ML estimates for real and hypothetical materials.

crystal, space group, system, method, activation energy for migration [eV]
Ni9Nb2Ta4O24, "C2/m, #12", "Ni vacancy diffusion, ion charge: 2, path: the easiest", ML-HSE06 on a learned potential's paths, 1.6
Ru3TiO8, "Immm, #71", "O vacancy diffusion, path: the easiest", ML-r²SCAN on a learned potential's paths, 1.4
Hf2N2Po, "P-4m2, #115", "Po vacancy diffusion, ion charge: 3, path: the easiest", ML-HSE06 on a learned potential's paths, 1.5
Ag3TlS2, "P-3m1, #164", "S vacancy diffusion, ion charge: -2, path: the easiest", ML-r²SCAN+rVV10 on a learned potential's paths, 0.8